Surrogate-model predictions

compound, method, remark, ideal work of separation [J m-2]
Pa-3 PdAs2(110) on R-3m CuInO2(11-20), surrogate r²SCAN+rVV10, this method failed a lab check: work of separation, 1.15
P63/mmc Ru(0001) on R-3m Sr2NBr(10-14), surrogate r²SCAN+rVV10, this method failed a lab check: work of separation, 1.29
L21 Co2MnAl(110)/cubic La2O3(110) junction, surrogate r²SCAN+rVV10, this method failed a lab check: work of separation, 1.68
film of Al(111) on BeAl2O4(101) (olivine type), surrogate r²SCAN+rVV10, this method failed a lab check: a work of adhesion's change between two substrates, 1.14
oP10-CrB4(100)/orthorhombic Cr3C2(001) junction, surrogate r²SCAN+rVV10, -, 6.84
rhombohedral Pt2Te3(0001)/antiperovskite Ti3InN(100) junction, surrogate r²SCAN+rVV10, -, 1.67
cubic MgS(100)/orthorhombic InVO4(001) junction, surrogate r²SCAN+rVV10, -, 0.98
tetragonal Zr2Ni(101)/orthorhombic BaCu2Se2(001) junction, surrogate r²SCAN+rVV10, this method failed a lab check: work of separation, 3.03